Neural-network predictions for possibly hypothetical materials (not calculations):

## SnPtHo [Pnma]
ML-DFT-r2SCAN results
unscreened plasma frequency: 4.03 eV

## URb2Cl6 [P-3m1]
ML-r²SCAN+U results
remark: without LO-TO splitting
ω_max(Γ): 301 1/cm